Approximate values from a learned model for known or invented materials (not first-principles results).

We ran ML-r²SCAN on the (001) surface of Zr10Fe6Bi6C (Pm) and found that its electron work function is 3.60 eV.